ML estimates for real and hypothetical materials (not calculations).

formula, symmetry, system, method, result
AgCrSnS4, #74, at 300 K, ML-r²SCAN, heat-capacity-weighted phonon–phonon linewidth in per cent of frequency 1.55
LiSn2O3(OH)3, #31, -, ML-r2SCAN+rVV10, energy separation between the two highest valence bands 0.005 eV
C18H12F4, #2, -, ML-r2SCAN+rVV10, cell volume per atom 9.62 Å³/atom
NbC(100) on Ir3Si(001), -, -, ML-r2SCAN+rVV10, work function difference (film minus the substrate) -1.66 eV
Pr2UO6, Immm, -, ML-r2SCAN shifted to the HSE06 gap, birefringence Δn at 589 nm 0.040
SrIr4Bi12, #204, -, ML-r2SCAN+rVV10, ε″(633 nm) 33.9
Sc3Ag, #71, -, ML-r²SCAN, E_coh 3.81 eV atom⁻¹
WC(11-20) on Hf2Te(001), -, -, ML-r2SCAN+rVV10, shortest interatomic distance across the interface 2.20 angstrom
SrIn2Sn2, #61, -, ML-r²SCAN, interband ε2 at 0.75 eV 35.7
La8Cu7MgS24, #221, -, ML-r2SCAN+U, magnitude of the spin polarization at the Fermi level 12.9 %
TlNa2I3, Immm, -, ML-r2SCAN+rVV10, electron effective mass along the c axis 1.72 m0
Na3Ga9Co8Ni3, #111, -, ML-r²SCAN, interband ε2 at 2 eV 16.5
Sc3GaO6, R-3, -, ML-r²SCAN, maximum phonon wavenumber 730 cm-1
Ti3Ir2AuGaAl2, #38, -, ML-r²SCAN, ħω_p (max) 3.08 eV
AgAu4ZnAl2, #166, -, ML-r²SCAN, C13 97 GPa
TmPd5As, #123, -, ML-r²SCAN, volumetric mass density 11.1 g/cm3